crystal	space group	theory	CBM effective mass [m_0]
Ba2HfB4MoO12	R-3c	ML-r²SCAN+rVV10	3.7